Estimated by a model fitted to DFT

{"compound": "2H-tungsten(IV) selenide", "system": "F_i-Sc_W pair", "method": "ML-HSE06 hybrid DFT", "binding energy of the complex for (Sc_W–F_i)^0 formed from Sc_W^+1 + F_i^-1 (energy released on pairing) [eV]": 1.01}
{"compound": "monoclinic hafnium(IV) oxide", "system": "Hf_i-P_Hf pair", "method": "ML-predicted HSE06 hybrid DFT", "binding energy of the complex for (P_Hf–Hf_i)^0 formed from P_Hf^-1 + Hf_i^+1 (energy released on pairing) [eV]": 3.45}
{"compound": "cassiterite (tin(IV) oxide)", "system": "Si_Sn-In_Sn pair", "method": "ML-predicted HSE06 hybrid DFT", "remark": "shallow levels aren't counted", "(0/-1) thermodynamic transition level above the valence band edge [eV]": 1.04}
{"compound": "diamond cubic elemental silicon", "space_group": "Fd-3m", "system": "Cr_i-Te_Si pair", "method": "ML-HSE06 hybrid DFT", "binding energy of the complex for Fermi energy at the conduction band edge (energy released on pairing) [eV]": 0.75}
{"compound": "baddeleyite (zirconium(IV) oxide)", "system": "F_i-W_Zr pair", "method": "surrogate HSE06 hybrid DFT", "binding energy of the complex for Fermi level at the host's own trapped hole's level (energy released on pairing) [eV]": -0.35}
{"compound": "HfSiO4", "space_group": "I41/amd", "system": "C migration by the interstitial mechanism, zircon-type, charge 0", "method": "ML-estimated HSE06 hybrid DFT", "migration barrier [eV]": 1.56}
{"compound": "beta-trisilicon tetranitride", "system": "S_N-Ge_Si pair", "method": "ML-estimated HSE06 hybrid DFT", "binding energy of the complex for neutral defects (energy released on pairing) [eV]": 0.78}
{"compound": "C (carbon)", "space_group": "Fd-3m", "system": "V_C-Co_C pair", "method": "estimated HSE06 hybrid DFT", "remark": "shallow levels aren't counted", "(0/-1) thermodynamic transition level above the valence band edge [eV]": 2.02}
{"compound": "bixbyite scandium sesquioxide", "system": "antimony interstitial migration, q=-1", "method": "ML-estimated r2SCAN meta-GGA", "migration barrier [eV]": 1.21}
{"compound": "zinc-blende ZnSe", "space_group": "F-43m", "system": "Si on Se's site next to interstitial Li", "method": "ML-predicted HSE06 hybrid DFT", "binding energy of the complex for (Si_Se–Li_i)^-1 formed from Si_Se^-2 + Li_i^+1 (energy released on pairing) [eV]": 1.1}
{"compound": "TiO2", "space_group": "I41/amd", "system": "Fe migration by the interstitial mechanism, anatase, charge +1", "method": "ML-r2SCAN meta-GGA", "migration barrier [eV]": 0.77}
{"compound": "zinc-blende gallium monoarsenide", "system": "Li_i-C_i pair", "method": "ML-predicted HSE06 hybrid DFT", "binding energy of the complex for (C_i–Li_i)^+1 formed from C_i^0 + Li_i^+1 (energy released on pairing) [eV]": 0.49}